Task: estimate the ML-r2SCAN+rVV10 result for amorphous 70MgO·30BaO (remark: a learned potential made the glass).
Answer: mass density 4.08 g/cm3

Q: What does ML-r2SCAN+rVV10 give for a-Ge31Sb26Se43 (remark: a learned potential made the glass)?
A: The mass density is 5.13 g/cm3.

Task: estimate the ML-r2SCAN+rVV10 result for a-Ge18Te25Se57 (remark: a learned potential made the glass).
Answer: mass density 4.63 g/cm3

Q: What does ML-r2SCAN+rVV10 give for a-Si0.51Al0.3Hf0.19O1.463N0.258 (remark: a learned potential made the glass)?
A: The mass density is 4.07 g/cm3.

Q: What does ML-r2SCAN+rVV10 give for amorphous 89Al2O3·11Y2O3 (remark: a learned potential made the glass)?
A: The mass density is 3.43 g/cm3.

Task: estimate the ML-r2SCAN+rVV10 result for amorphous Fe81Si19 oxide (remark: a learned potential made the glass).
Answer: mass density 4.43 g/cm3

Task: estimate the ML-r2SCAN+rVV10 result for amorphous Ni92Si8 oxide (remark: a learned potential made the glass).
Answer: mass density 5.36 g/cm3

Q: What does ML-r2SCAN+rVV10 give for a-Si0.51B0.34Hf0.09Zr0.06O1.423N0.271 (remark: a learned potential made the glass)?
A: The mass density is 3.02 g/cm3.

Task: estimate the ML-DFT (r2SCAN) result for amorphous Zr69Ti13W10Cu8 alloy (remark: a learned potential made the glass).
Answer: mass density 7.40 g/cm3

Q: What does ML-r2SCAN+rVV10 give for amorphous 46.5SiO2·45.4ZrO2·8.1La2O3 (remark: a learned potential made the glass)?
A: The mass density is 4.31 g/cm3.

Q: What does ML-r2SCAN+rVV10 give for a-B3Te61Se36 (remark: a learned potential made the glass)?
A: The mass density is 5.22 g/cm3.

Task: estimate the ML-DFT (r2SCAN) result for amorphous Sn64Mo19Al17 alloy (remark: a learned potential made the glass).
Answer: mass density 6.67 g/cm3

Task: estimate the ML-r2SCAN+rVV10 result for a-Ta36Ge21Te43 (remark: a learned potential made the glass).
Answer: mass density 8.65 g/cm3

Q: What does ML-r2SCAN+rVV10 give for a-Si26Sb35Se16S23 (remark: a learned potential made the glass)?
A: The mass density is 3.88 g/cm3.

Task: estimate the ML-r2SCAN+rVV10 result for amorphous 65Ta2O5·35P2O5 (remark: a learned potential made the glass).
Answer: mass density 5.67 g/cm3

Q: What does ML-r2SCAN+rVV10 give for amorphous 87.6BaO·12.4P2O5 (remark: a learned potential made the glass)?
A: The mass density is 5.18 g/cm3.

Task: estimate the ML-r2SCAN+rVV10 result for a-Al19Te18Se40S23 (remark: a learned potential made the glass).
Answer: mass density 4.01 g/cm3

Q: What does ML-r2SCAN+rVV10 give for amorphous Sb50S27Se23 (remark: a learned potential made the glass)?
A: The mass density is 4.93 g/cm3.

Q: What does ML-DFT (r2SCAN) give for amorphous Fe60Hf24Co8Si8 alloy (remark: a learned potential made the glass)?
A: The mass density is 9.94 g/cm3.

Q: What does ML-r2SCAN+rVV10 give for amorphous Hf63W17La10Ti10 oxide (remark: a learned potential made the glass)?
A: The mass density is 7.87 g/cm3.

Task: estimate the ML-DFT (r2SCAN) result for amorphous Cu69Zr14W9B8 alloy (remark: a learned potential made the glass).
Answer: mass density 9.31 g/cm3

Q: What does ML-DFT (r2SCAN) give for amorphous Co71Fe16B13 alloy (remark: a learned potential made the glass)?
A: The mass density is 8.36 g/cm3.

Q: What does ML-r2SCAN+rVV10 give for amorphous Al55Si25Sc20 oxynitride with 30% N (remark: a learned potential made the glass)?
A: The mass density is 3.16 g/cm3.

Task: estimate the ML-r2SCAN+rVV10 result for amorphous 85.1TiO2·14.9Y2O3 (remark: a learned potential made the glass).
Answer: mass density 4.33 g/cm3

Q: What does ML-r2SCAN+rVV10 give for amorphous 69.3HfO2·17.6La2O3·13.1Al2O3 (remark: a learned potential made the glass)?
A: The mass density is 7.47 g/cm3.

Task: estimate the ML-r2SCAN+rVV10 result for amorphous La61Sn39 oxide (remark: a learned potential made the glass).
Answer: mass density 6.31 g/cm3

Q: What does ML-r2SCAN+rVV10 give for a-Si0.85B0.08Y0.07O0.174N1.167 (remark: a learned potential made the glass)?
A: The mass density is 3.13 g/cm3.

Task: estimate the ML-r2SCAN+rVV10 result for amorphous 60.6HfO2·21.2Lu2O3·18.2TiO2 (remark: a learned potential made the glass).
Answer: mass density 8.67 g/cm3

Task: estimate the ML-r2SCAN+rVV10 result for a-Ga22Sb38Se40 (remark: a learned potential made the glass).
Answer: mass density 5.37 g/cm3

Task: estimate the ML-r2SCAN+rVV10 result for a-Al46Se54 (remark: a learned potential made the glass).
Answer: mass density 3.68 g/cm3

Task: estimate the ML-r2SCAN+rVV10 result for amorphous 74.2HfO2·18.9Y2O3·6.9Al2O3 (remark: a learned potential made the glass).
Answer: mass density 7.68 g/cm3

Task: estimate the ML-r2SCAN+rVV10 result for a-B41S59 (remark: a learned potential made the glass).
Answer: mass density 2.36 g/cm3